Crystal & Theory & Remark & Electron barrier height [eV] \\
\hline
Al(100)/KAgO(101) Schottky contact & ML-r²SCAN+rVV10 with HSE06 band edges & this method failed a lab check & 0.83 \\
LiGa(110)/MgTe₂O₅(110) Schottky contact & ML-r²SCAN+rVV10 with HSE06 band edges & this method failed a lab check & 1.33 \\
Pt(111)/MgTe(10-10) Schottky contact & ML-r²SCAN+rVV10 with HSE06 band edges & this method failed a lab check & 1.84 \\
PdTe₂(0001)/rhombohedral InSe(0001) Schottky contact, lattice match 2 & ML-r²SCAN+rVV10 with HSE06 band edges & this method failed a lab check & 0.17 \\
hexagonal Co(0001)/La₂Si₂O₇(100) Schottky contact & ML-r²SCAN+rVV10 with HSE06 band edges & this method failed a lab check & 3.34 \\
ScPt₃(100)/FeBO₃(10-14) Schottky contact & ML-r²SCAN+rVV10 with HSE06 band edges & this method failed a lab check & 1.05 \\
Cu(100)/InP(110) Schottky contact & ML-r²SCAN+rVV10 with HSE06 band edges & this method failed a lab check & 0.34 \\
Cr₃C₂(001)/cubic CdSe(110) Schottky contact & ML-r²SCAN+rVV10 with HSE06 band edges & this method failed a lab check & -0.42 \\
P63/mmc Zn(10-10) on Cmc21 Y3GaO6(110) & ML-r²SCAN+rVV10 with HSE06 band edges & this method failed a lab check & 1.84 \\
Ti(0001)/Xe(111) Schottky contact & ML-r²SCAN+rVV10 with HSE06 band edges & this method failed a lab check & 2.22 \\
AlB2-type YSi₂(10-11)/SiGe(110) Schottky contact, lattice match 2 & ML-r²SCAN+rVV10 with HSE06 band edges & this method failed a lab check & 0.80 \\
Al(110)/Cu₃NbS₄(110) Schottky contact, lattice match 2 & ML-r²SCAN+rVV10 with HSE06 band edges & this method failed a lab check & 0.87 \\
PdAs₂(100)/Ag₂ZnSiS₄(010) Schottky contact & ML-r²SCAN+rVV10 with HSE06 band edges & this method failed a lab check & 1.61 \\
W₅Si₃(110)/MgAl₂Se₄(0001) Schottky contact, lattice match 2 & ML-r²SCAN+rVV10 with HSE06 band edges & this method failed a lab check & 0.43 \\
TaTe₄(100)/BaTe₂(101) Schottky contact & ML-r²SCAN+rVV10 with HSE06 band edges & this method failed a lab check & 1.00 \\
Nb₆C₅(021)/Na₂PtO₂(011) Schottky contact, lattice match 4 & ML-r²SCAN+rVV10 with HSE06 band edges & this method failed a lab check & 1.10 \\
WSi₂(001)/BaHI(001) Schottky contact & ML-r²SCAN+rVV10 with HSE06 band edges & this method failed a lab check & 1.73 \\
I4/mmm Pt2Si(101) on R-3c AlF3(11-20) & ML-r²SCAN+rVV10 with HSE06 band edges & this method failed a lab check & 2.56 \\
Co₂AlSi₂(0001)/MgAl₂O₄(100) Schottky contact & ML-r²SCAN+rVV10 with HSE06 band edges & this method failed a lab check & 2.83 \\
Cu(100)/AlO₂H(100) Schottky contact & ML-r²SCAN+rVV10 with HSE06 band edges & this method failed a lab check & 3.43 \\
LaH₂(110)/GaSb(111)A Schottky contact & ML-r²SCAN+rVV10 with HSE06 band edges & this method failed a lab check & 0.29 \\
Fm-3m ZrB12(111) on P-3m1 SnS2(0001) & ML-r²SCAN+rVV10 with HSE06 band edges & this method failed a lab check & 0.65 \\
bcc W(100)/Li₃P(10-10) Schottky contact & ML-r²SCAN+rVV10 with HSE06 band edges & this method failed a lab check & -0.28 \\
PtSn₂(111)/MgO(100) Schottky contact, lattice match 2 & ML-r²SCAN+rVV10 with HSE06 band edges & this method failed a lab check & 3.60 \\
Nb₄AlC₃(0001)/CaCN₂(01-12) Schottky contact & ML-r²SCAN+rVV10 with HSE06 band edges & this method failed a lab check & 1.73 \\
P63/mmc Cr2AlC(0001) on R-3 CaPtF6(01-12) & ML-r²SCAN+rVV10 with HSE06 band edges & this method failed a lab check & 1.37 \\
YPd₃(100)/CaSe(100) Schottky contact & ML-r²SCAN+rVV10 with HSE06 band edges & this method failed a lab check & 1.01 \\
Pm-3m YB6(111) on P3121 BaZnO2(0001) & ML-r²SCAN+rVV10 with HSE06 band edges & this method failed a lab check & 0.60 \\
Fm-3m Cu(110) on Pca21 ZrO2(100) & ML-r²SCAN+rVV10 with HSE06 band edges & this method failed a lab check & 1.19 \\
Co₂AlSi₂(01-11)/CuGaSe₂(110) Schottky contact & ML-r²SCAN+rVV10 with HSE06 band edges & this method failed a lab check & 0.44 \\
Ir(111)/AlGaAs₂(112) [zincblende (110)] Schottky contact & ML-r²SCAN+rVV10 with HSE06 band edges & this method failed a lab check & 0.66 \\
V(110)/rhombohedral Ga₂O₃(0001) Schottky contact, lattice match 2 & ML-r²SCAN+rVV10 with HSE06 band edges & this method failed a lab check & 0.40 \\